Machine-learning estimates, not calculations

Crystal  Method  Remark  Result
P4/mmm FePt(100) on P-3m1 SrMg2As2(10-11)  surrogate r²SCAN+rVV10  this method failed a lab check: work of separation  ideal work of separation (W$_{sep}$) 1.6 J m-2
I4/mmm TiAl3(101) on Fm-3m CoSi2(111)  surrogate r²SCAN+rVV10  -  ideal work of separation (W$_{sep}$) 3.22 J m-2
I4/mmm NbGa$_3$(101)/R-3m Sb(0001) stack  surrogate r²SCAN+rVV10  -  ideal work of separation (W$_{sep}$) 1.12 J m-2
Pmmn CuTe(001)/Pa-3 PdSb$_2$(100) stack  surrogate r²SCAN+rVV10  -  ideal work of separation (W$_{sep}$) 0.36 J m-2
R-3m B$_6$O(10-11)/R-3m TlSbTe$_2$(0001) stack  surrogate r²SCAN+rVV10  -  ideal work of separation (W$_{sep}$) 1 J m-2
Pnma ZrGe(110)/Pm-3m LaCd(110) stack  surrogate r²SCAN+rVV10  -  ideal work of separation (W$_{sep}$) 2.19 J m-2
I41/amd Mo2N(100) on P-3m1 CaCd2As2(0001)  surrogate r²SCAN+rVV10  this method failed a lab check: work of separation  ideal work of separation (W$_{sep}$) 1.4 J m-2
Pnma GdScO$_3$(001)/F-43m VFeSb(110) stack  surrogate r²SCAN+rVV10  -  ideal work of separation (W$_{sep}$) 2.41 J m-2
I4/mcm W$_2$B(001)/Fd-3m YNi$_2$(100) stack  surrogate r²SCAN+rVV10  -  ideal work of separation (W$_{sep}$) 4.57 J m-2
Pm-3m MgAg(100) on I41/amd Mo2N(001)  surrogate r²SCAN+rVV10  -  ideal work of separation (W$_{sep}$) 2.17 J m-2
P4/mbm V3B2(100) on Fd-3m CoCr2O4(100)  surrogate r²SCAN+rVV10  this method failed a lab check: work of separation  ideal work of separation (W$_{sep}$) 4.26 J m-2
P4$_2$/mmc PtS(101)/Pnma Sr$_3$GeO(010) stack  surrogate r²SCAN+rVV10  -  ideal work of separation (W$_{sep}$) 1.87 J m-2
Pm-3m NdCd(100)/C2/c Li$_3$TaO$_4$(001) stack  surrogate r²SCAN+rVV10  this method failed a lab check: work of separation  ideal work of separation (W$_{sep}$) 1.27 J m-2
R-3c LaCuO$_3$(10-14)/I-42d ZnGeP$_2$(110) stack  surrogate r²SCAN+rVV10  this method failed a lab check: work of separation  ideal work of separation (W$_{sep}$) 2.65 J m-2
Fm-3m Ni(100)/Fd-3m LuIr$_2$(110) stack  surrogate r²SCAN+rVV10  -  ideal work of separation (W$_{sep}$) 4.05 J m-2
Fm-3m LuS(100)/Pnna GeAsSe(001) stack  surrogate r²SCAN+rVV10  this method failed a lab check: work of separation  ideal work of separation (W$_{sep}$) 0.85 J m-2
Fd-3m YRh2(111) on Pm-3m MgAu(110)  surrogate r²SCAN+rVV10  -  ideal work of separation (W$_{sep}$) 2.6 J m-2
R-3c NdAlO3(10-14) on Pca21 ZrO2(100)  surrogate r²SCAN+rVV10  -  ideal work of separation (W$_{sep}$) 2.45 J m-2
P4/nmm InBi(102) on Fm-3m Al(111)  surrogate r²SCAN+rVV10  -  ideal work of separation (W$_{sep}$) 0.75 J m-2
Fm-3m Rb$_2$O(110)/Pa-3 MgSe$_2$(110) stack  surrogate r²SCAN+rVV10  -  ideal work of separation (W$_{sep}$) 1.53 J m-2
Pb(001)/SnO$_2$(110) (rutile type)  surrogate r²SCAN+rVV10  this method failed a lab check: a work of adhesion's change between two substrates  separation work 0.98 J m-2
Fd-3m LuIr$_2$(100)/F-43m CuI(100) stack  surrogate r²SCAN+rVV10  this method failed a lab check: work of separation  ideal work of separation (W$_{sep}$) 1.59 J m-2
Ti(0001)/Ta$_2$Si(112) (CuAl2 type)  surrogate r²SCAN+rVV10  this method has passed no lab check, and failed one on pairs that react  separation work 4.65 J m-2
R-3m PdCoO$_2$(01-15)/P6$_3$/mmc TiSe(10-10) stack  surrogate r²SCAN+rVV10  -  ideal work of separation (W$_{sep}$) 1.62 J m-2
Pm-3m YPd3(110) on P63/mmc Ti2AlC(0001)  surrogate r²SCAN+rVV10  -  ideal work of separation (W$_{sep}$) 4.31 J m-2
Pnma PtGe(001)/P-42$_1$m BaSe$_3$(100) stack  surrogate r²SCAN+rVV10  this method failed a lab check: work of separation  ideal work of separation (W$_{sep}$) 0.72 J m-2
Immm Nb$_3$B$_4$(001)/Pa-3 MgSe$_2$(110) stack  surrogate r²SCAN+rVV10  this method failed a lab check: work of separation  ideal work of separation (W$_{sep}$) 3 J m-2
Ir(001) on BaF2(111) (fluorite structure)  surrogate r²SCAN+rVV10  this method failed a lab check: a work of adhesion's change between two substrates  separation work 0.69 J m-2
Pnma TiB(101)/Fddd TiGe$_2$(111) stack  surrogate r²SCAN+rVV10  -  ideal work of separation (W$_{sep}$) 3.7 J m-2
Pm-3m TiRu(110) on R-3m B6P(10-11)  surrogate r²SCAN+rVV10  this method failed a lab check: work of separation  ideal work of separation (W$_{sep}$) 5.14 J m-2
Fm-3m HfC(100) on Pm-3m NbRh3(110)  surrogate r²SCAN+rVV10  -  ideal work of separation (W$_{sep}$) 3.19 J m-2
R-3c Al$_2$O$_3$(01-12)/Pm-3m Sr$_3$BiN(110) stack  surrogate r²SCAN+rVV10  -  ideal work of separation (W$_{sep}$) 1.51 J m-2